amorphous Hf71Co22Ta7 oxide
functional: ML-r2SCAN+rVV10
remark: a learned potential made the glass
mass density (ρ): 8.84 g/cm3

CsLiThBr6 [P-31c]
functional: ML-hybrid DFT (HSE06)
estimated electronic band gap: 5.62 eV

Pb(111) on SrF2(111) (fluorite structure)
functional: ML-r2SCAN+rVV10
remark: this method failed a lab check
W_sep: 0.29 J m⁻²

Ag2BaGeS4 [Pmn21], Ag on Ba's site, in the growth that favours it most
functional: ML-r2SCAN with HSE06 band edges
remark: further charges may be stable
formation energy with the Fermi level at midgap: 0.04 eV